At the ML-r2SCAN with HSE06's shift level, melt-quenched amorphous germanium-arsenic-tellurium-selenium (48 at.% Ge, 24 at.% As, 14 at.% Te and 14 at.% Se) (remark: a learned potential made the glass; this method failed a lab check) shows an estimated Tauc-plot optical bandgap of 0.46 eV. According to ML-r2SCAN+rVV10, triclinic MgCO$_{3}$·5H$_{2}$O [No. 1] (at 300 K) has an isotopically pure lattice thermal conductivity of 2.66 W/mK. According to ML-r²SCAN, monoclinic Mg$_{2}$Sn$_{2}$AsN$_{3}$ [No. 5] has an enthalpy of formation of -0.41 eV atom⁻¹. According to an ML model of a dielectric-dependent hybrid+SOC, the potassium tantalate–BaZr$_{0.5}$Sn$_{0.5}$O$_{3}$ heterointerface grown on Sr$_{0.5}$Pb$_{0.5}$HfO$_{3}$(001) (remark: this method failed a lab check) has a valence band offset (KTaO$_{3}$ relative to BaZr$_{0.5}$Sn$_{0.5}$O$_{3}$) of 0.48 eV.